Machine-learning estimates, not calculations

gallium(III) phosphide (GaP), P-site Te complexed with Ga-site B (Te_P–B_Ga)
functional: ML-HSE06 hybrid DFT
binding energy (positive if they attract) (Fermi level at the conduction band's bottom): 0.24 eV

c-indium(III) oxide, Cr interstitial complexed with In-site Hf (Cr_i–Hf_In)
functional: ML-HSE06 hybrid DFT
binding energy (positive if they attract) (Hf_In(+1) + Cr_i(0) → Hf_In–Cr_i(+1)): 0.11 eV

zinc(II) selenide (ZnSe), interstitial Br (Br_i) diffusion, +1 charge state
functional: surrogate r2SCAN meta-GGA
migration barrier: 0.65 eV

silicon (Si), Co interstitial complexed with the Cl interstitial (Co_i–Cl_i)
functional: surrogate HSE06 hybrid DFT
binding energy (positive if they attract) (Cl_i(0) + Co_i(+1) → Cl_i–Co_i(+1)): 0.5 eV

bixbyite yttria, interstitial N (N_i) diffusion, -1 charge state
functional: ML-estimated HSE06 hybrid DFT
migration barrier: 1.72 eV

monoclinic hafnia, Hf-site Sn complexed with O-site N (Sn_Hf–N_O)
functional: surrogate HSE06 hybrid DFT
remark: shallow levels aren't counted
transition level above valence band (+3/+2): 1.4 eV

zinc-blende AlAs [F-43m], Na on Al's site next to Si on As's site
functional: surrogate HSE06 hybrid DFT
binding energy (positive if they attract) (Na_Al(0) + Si_As(-1) → Na_Al–Si_As(-1)): 0.37 eV

alpha-quartz germania [P3121], Ge-site Na complexed with Ge-site Na (Na_Ge–Na_Ge)
functional: surrogate HSE06 hybrid DFT
binding energy (positive if they attract) (Na_Ge(-1) + Na_Ge(-1) → Na_Ge–Na_Ge(-2)): 2.45 eV

theta-aluminum oxide [C2/m], Al vacancy complexed with Al-site Zn (V_Al–Zn_Al)
functional: surrogate HSE06 hybrid DFT
remark: shallow levels aren't counted
transition level above valence band (-3/-4): 3.05 eV

beta-gallium(III) oxide, Mn interstitial complexed with Ga-site Zr (Mn_i–Zr_Ga)
functional: surrogate HSE06 hybrid DFT
binding energy (positive if they attract) (Zr_Ga(+1) + Mn_i(+1) → Zr_Ga–Mn_i(+2)): -0.39 eV

wurtzite GaN [P63mc], C on Ga's site next to interstitial Cr
functional: ML-predicted HSE06 hybrid DFT
binding energy (positive if they attract) (C_Ga(+1) + Cr_i(+3) → C_Ga–Cr_i(+4)): 0.35 eV

germanium (Ge), Co interstitial complexed with a substitutional C dopant (Co_i–C_Ge)
functional: ML-estimated HSE06 hybrid DFT
binding energy (positive if they attract) (Fermi level at the conduction band's bottom): -0.01 eV

tetragonal zirconium dioxide, diffusion of the Al_Zr-V_Zr complex, -5 charge state
functional: surrogate HSE06 hybrid DFT
migration barrier: 2.49 eV

4H-silicon carbide, C-site Al complexed with C-site Ag (Al_C–Ag_C)
functional: ML-estimated HSE06 hybrid DFT
remark: shallow levels aren't counted
transition level above valence band (0/-1): 1.68 eV

tetragonal STO, O-site Cl complexed with Ti-site B (Cl_O–B_Ti)
functional: estimated HSE06 hybrid DFT
binding energy (positive if they attract) (Fermi level at mid-gap): 0.89 eV

beta-silicon nitride, Si-site Mg complexed with Si-site Be (Mg_Si–Be_Si)
functional: ML-predicted HSE06 hybrid DFT
binding energy (positive if they attract) (Be_Si(-1) + Mg_Si(-1) → Be_Si–Mg_Si(-2)): 0.2 eV